Surrogate-model predictions

We ran surrogate r2SCAN+rVV10 on orthorhombic ScGe₂ (021) on tetragonal Nb₅Se₄ (100) and found that its work of separation is 1.1 J/m^2.